A fitted model's guesses (not calculations)

According to ML-r²SCAN+rVV10 shifted to the HSE06 gap, rhombohedral C<sub>14</sub>H<sub>10</sub>ClN<sub>3</sub> in R-3 has a refractive index at 589 nm of 2.0.
According to ML-r²SCAN+rVV10 shifted to the HSE06 gap, Cs2PaI4Br2 in C2/m has a refractive index at 589 nm of 1.9.
According to ML-r²SCAN+rVV10 shifted to the HSE06 gap, KAlH4 in I41/a has a refractive index at 589 nm of 1.7.
According to ML-r²SCAN shifted to the HSE06 gap, Sr3CaPtO6 in R-3c has a refractive index at 589 nm of 2.1.
According to ML-r²SCAN shifted to the HSE06 gap, NaNb3Te4S16 in P21/m has a refractive index at 589 nm of 3.8.
According to ML-r²SCAN+rVV10 shifted to the HSE06 gap, triclinic C<sub>22</sub>F<sub>28</sub>N<sub>2</sub>FeO<sub>10</sub> in P-1 has a refractive index at 589 nm of 1.6.
At the ML-r²SCAN+rVV10 shifted to the HSE06 gap level, orthorhombic NaAgPbCl<sub>4</sub> in Imma shows a refractive index at 589 nm of 1.9.
At the ML-r²SCAN+U shifted to the HSE06 gap level, TiAl3Fe4O12 in P21/c shows a refractive index at 589 nm of 2.3.
At the ML-r²SCAN+U shifted to the HSE06 gap level, Ga2CuCoO6 in C2/m shows a refractive index at 589 nm of 2.8.
At the ML-r²SCAN shifted to the HSE06 gap level, monoclinic LiBe<sub>4</sub>N<sub>3</sub> in P2<sub>1</sub> shows a refractive index at 589 nm of 2.1.
According to ML-r²SCAN+U shifted to the HSE06 gap, B2O5 in C2/c has a refractive index at 589 nm of 1.7.
According to ML-r²SCAN+rVV10 shifted to the HSE06 gap, NaNSe4 in C2/c has a refractive index at 589 nm of 2.9.
At the ML-r²SCAN+U shifted to the HSE06 gap level, BaSiVF7 in P21/c shows a refractive index at 589 nm of 1.5.
At the ML-r²SCAN shifted to the HSE06 gap level, tetragonal Pb<sub>12</sub>Sb<sub>9</sub>O<sub>20</sub>F<sub>29</sub> in I4/m shows a refractive index at 589 nm of 1.9.
At the ML-r²SCAN shifted to the HSE06 gap + SOC level, RbK2Tl3Br6 in C2/m shows a refractive index at 589 nm of 2.0.
According to ML-r²SCAN+rVV10 shifted to the HSE06 gap, monoclinic KRaNaNpN<sub>4</sub> in C2 has a refractive index at 589 nm of 2.8.